Machine-learning estimates, not calculations

At the estimated hybrid DFT (HSE06) level, interstitial Fe next to interstitial O in monoclinic HfO2 [P21/c] shows a binding energy (positive if they attract) (Fe_i(0) + O_i(-2) → Fe_i–O_i(-2)) of 0.36 eV. At the ML-predicted hybrid DFT (HSE06) level, the Te<sub>As</sub>–Fe<sub>Ga</sub> pair in zinc blende gallium monoarsenide [F-43m, cubic] shows a binding energy (positive if they attract) (Fermi level at mid-gap) of 0.59 eV. According to ML-predicted hybrid DFT (HSE06), C on O's site next to F on O's site in rutile SnO2 [P42/mnm] has a binding energy (positive if they attract) (C_O(+6) + F_O(+1) → C_O–F_O(+7)) of -1.66 eV. At the ML-estimated hybrid DFT (HSE06) level, the W<sub>Zr</sub>–Sc<sub>Zr</sub> pair in monoclinic zirconium oxide [P2<sub>1</sub>/c, monoclinic] shows a binding energy (positive if they attract) (Sc_Zr(-1) + W_Zr(+2) → Sc_Zr–W_Zr(+1)) of 0.55 eV. At the ML-estimated hybrid DFT (HSE06) level, P on Zn's site next to S on O's site in wurtzite ZnO [P63mc] shows a binding energy (positive if they attract) (Fermi level at the conduction band's bottom) of 0.29 eV. According to ML-hybrid DFT (HSE06), the C<sub>i</sub>–F<sub>C</sub> pair in 4H-carborundum has a binding energy (positive if they attract) (between neutral defects) of 4.99 eV. According to ML-hybrid DFT (HSE06), the v<sub>C</sub>–B<sub>C</sub> pair in carbon (C) [Fd-3m, cubic] has a binding energy (positive if they attract) (Fermi level at the valence band's top) of 3.79 eV. At the surrogate hybrid DFT (HSE06) level, the Ge<sub>Al</sub>–Cd<sub>Al</sub> pair in wurtzite aluminium nitride [P6<sub>3</sub>mc, hexagonal] shows a binding energy (positive if they attract) (Cd_Al(-1) + Ge_Al(-1) → Cd_Al–Ge_Al(-2)) of -0.19 eV. According to ML-estimated hybrid DFT (HSE06), the Cr<sub>i</sub>–Be<sub>Ge</sub> pair in quartz-type germanium oxide has a binding energy (positive if they attract) (Be_Ge(-2) + Cr_i(+1) → Be_Ge–Cr_i(-1)) of 2.77 eV. At the estimated hybrid DFT (HSE06) level, the Li<sub>B</sub>–As<sub>B</sub> pair in boron nitride (BN) [F-43m, cubic] shows a binding energy (positive if they attract) (between neutral defects) of 7.81 eV. According to ML-predicted hybrid DFT (HSE06), Na on Hf's site next to W on Hf's site in HfZrO4 [Pc] (an ordered alloy) has a binding energy (positive if they attract) (Fermi level at the conduction band's bottom) of -1.34 eV. At the ML-predicted hybrid DFT (HSE06) level, a vacancy of Si next to interstitial Cu in diamond cubic Si [Fd-3m] shows a binding energy (positive if they attract) (Fermi level at mid-gap) of 1.55 eV. According to surrogate hybrid DFT (HSE06), the W<sub>Ga</sub>–C<sub>O</sub> pair in monoclinic gallia has a binding energy (positive if they attract) (Fermi level at mid-gap) of 0.01 eV. According to surrogate hybrid DFT (HSE06), the Co<sub>i</sub>–v<sub>O</sub> pair in fluorite cerium(IV) oxide has a binding energy (positive if they attract) (v_O(+1) + Co_i(+1) → v_O–Co_i(+2)) of 0.64 eV. According to estimated hybrid DFT (HSE06), Ga on Zn's site next to Ta on Zn's site in InGaZnO4 [P2/m] (an ordered alloy) has a binding energy (positive if they attract) (Ga_Zn(+1) + Ta_Zn(+1) → Ga_Zn–Ta_Zn(+2)) of -0.27 eV. According to surrogate hybrid DFT (HSE06), the Ta<sub>Hf</sub>–Mg<sub>Si</sub> pair in zircon-type hafnium(IV) silicate has a binding energy (positive if they attract) (between neutral defects) of 4.29 eV.